These calculated values have been blurred a little, so none is exact

approximate HSE06 gives a complex of C replacing a Ga atom and Li on the Ga site in wurtzite GaN a neutral binding energy of 4.29 eV.
approximate HSE06 gives the nearest-neighbour pair of La at a site normally held by Hf and an interstitial H atom in polar orthorhombic HfO2 (remark: the host may rearrange around La_Hf–H_i(+2); the host may rearrange around La_Hf(+1)) a binding energy (positive if they attract) (La_Hf(+1) + H_i(+1) → La_Hf–H_i(+2)) of -0.19 eV.
approximate HSE06 gives C on Al's site next to a vacancy of O in α-Al2O3 (remark: a lower state of C_Al–v_O(+4) may be missing; C_Al–v_O(+4) may not be converged; C_Al–v_O can rearrange into a lower defect) an energy released by the reaction C_Al(+2) + v_O(+2) → C_Al–v_O(+4) of 0.32 eV.
approximate HSE predicts that a Sc dopant on a Si site adjacent to a vanadium dopant on a Si site in 4H-silicon carbide has a binding energy of the complex for Sc_{Si}⁻ + vanadium_{Si}⁻ -> (Sc_{Si}-vanadium_{Si})²⁻ (positive means attraction) of -0.58 eV.
approximate HSE06 predicts that the Sr_Zr-Ta_Zr complex in monoclinic ZrO2 has a binding energy (positive if they attract) (Sr_Zr(-2) + Ta_Zr(+1) → Sr_Zr–Ta_Zr(-1)) of 0.3 eV.
approximate HSE06 predicts that the S_Si-Si_i pair in silicon (remark: S_Si–Si_i(0) has rearranged away from the named sites) has a neutral-state association energy of 4.02 eV.